Estimates for ideal, clean interfaces

According to ML-estimated r²SCAN+rVV10, Fm-3m Ir(111) on Fd-3m ScNi2(110) has a work of separation W_sep of 5 J/m². According to ML-estimated r²SCAN+rVV10, a tetragonal YSi₂(001)/rhombohedral KErS₂(0001) stack (remark: this method failed a lab check: work of separation) has a work of separation W_sep of 0.3 J/m². According to ML-estimated r²SCAN+rVV10, a cubic YbHg(100)/tetragonal NbP(103) stack has a work of separation W_sep of 2.6 J/m². According to ML-estimated r²SCAN+rVV10, a hexagonal Hf₅Ge₃(0001)/trigonal La₂O₂S(0001) stack (remark: this method failed a lab check: work of separation) has a work of separation W_sep of 1.7 J/m².